Estimates, from a fitted model

The ML-estimated Debye temperature of BiCu2 has a value of 210 K.
Note that the room-temperature ML-estimated thermal conductivity of MgBiSPt is 11 W/(m K).
The ML-estimated band gap E_g of SrFe0.2Mn0.8SiO4 is 4.0 electronvolts (room temperature).
Update: InSb0.42As0.58 ML-estimated energy gap is 0.18 eV.
RT ML-estimated atomic volume Ω of TmCsP4O12: 14.65 Å³
The ML-estimated band gap of Ba2Ga0.02GdIn0.98Te5, for what it's worth, is 1.38 eV.
# room-temperature ML-estimated highest phonon frequency for GdGa3La4O12
value = '695 cm⁻¹'
Exercise 4. Use the fact that the ML-estimated Debye temperature of GaSb1.31Sn0.69 is 282 K.